Surrogate-model predictions for possibly hypothetical materials.

ML-HSE06+SOC run on interface of SiGe (Ge fraction 0.28125) with GaAsP (P fraction 0.25), pseudomorphic on Si0.25Ge0.75(001) (remark: this method failed a lab check) finished: electron barrier from the first layer into the second = 0.56 eV
ML-r2SCAN run on Bi1 Fe2 Ga1 S6 (P21/m) finished: hole mass = 1.74 m_e
ML-HSE06 run on Na2TlSbBr6 (R3), (10-14) surface, from the bulk band edges finished: ionization energy = 6.37 eV
ML-r2SCAN run on ditantalum boride (I4/mcm), (101) facet finished: surface energy = 3.34 J/m²